Compound & Space group & Theory & Estimated band gap [eV] \\
\hline
rhombohedral TiVO$_3$ & R32 & ML-GW (G0W0 from r2SCAN) & 0.64 \\
monoclinic CrTe$_{16}$S$_7$O$_{56}$ & Pm & ML-DFT-HSE06 & 2.91 \\
monoclinic BaCaAs & P2$_1$ & ML-DFT-HSE06 & 0.36 \\
monoclinic Ba$_4$Cu$_2$O$_7$ & P2$_1$/c & ML-DFT-HSE06 & 2.18 \\
orthorhombic SrY$_2$PdTe$_4$ & Cmcm & ML-DFT-HSE06 & 0.72 \\
monoclinic Cs$_2$Ti$_2$S$_5$ & C2/c & ML-DFT-HSE06 & 2.30 \\
tetragonal KMnBi & P4/nmm & ML-DD-r2SCANH with spin-orbit coupling & 1.15 \\
triclinic C$_{15}$H$_{15}$NO$_4$S & P$\bar{1}$ & ML-DFT-HSE06 & 3.81 \\